A fitted model's guesses for materials that may not exist (not calculations).

AlHf3N5 (P21/m) | ML-r²SCAN | shear modulus 106 GPa
Ba3Sr2B3S9Br (P-1) | ML-r²SCAN | shear modulus 16.2 GPa
MoAg2 (Fddd) | ML-r²SCAN | shear modulus 47.1 GPa
Ta12C2N3 (P-31c) | ML-r²SCAN | shear modulus 132 GPa
LaPaIr (Pnma) | ML-r²SCAN | shear modulus 25.9 GPa
C12H12Na2O14K2 (P-1) | ML-r2SCAN+rVV10 | shear modulus 12.5 GPa
La3Mn2Ga9 (Immm) | ML-r²SCAN | shear modulus 50 GPa
Cu2MgGeSeS3 (Cm) | ML-r²SCAN | shear modulus 29.5 GPa
RhFe4Ru (F-43m) | ML-r²SCAN | shear modulus 99 GPa
TaAgAu2 (P4/mmm) | ML-r²SCAN | shear modulus 45.6 GPa
La3CuGeSe7 (P63) | ML-r2SCAN+rVV10 | shear modulus 30.2 GPa
Zn2Cd2SeO3 (Pbcm) | ML-r2SCAN+rVV10 | shear modulus 22.3 GPa
MoMn2GaN (P4/mmm) | ML-r²SCAN | shear modulus 85 GPa
Pt3CTe (P2/m) | ML-GGA-PBEsol | shear modulus 37.9 GPa
Na3USn2Te6 (C2/m) | ML-r2SCAN+rVV10 | shear modulus 16.3 GPa
NiZnAl4 (P-6) | ML-GGA-PBEsol | shear modulus 53 GPa